Estimates for ideal, clean interfaces

## Na<sub>2</sub>S(110) [Fm-3m] covered by PtSn(10-10) [P6<sub>3</sub>/mmc]
ML-predicted r2SCAN+rVV10 results
remark: this method failed a lab check: work of separation
ideal work of separation: 0.78 J/m^2

## GaSb(110) [F-43m] covered by Mo<sub>2</sub>GaC(10-10) [P6<sub>3</sub>/mmc]
ML-predicted r2SCAN+rVV10 results
remark: this method failed a lab check: work of separation
ideal work of separation: 1.01 J/m^2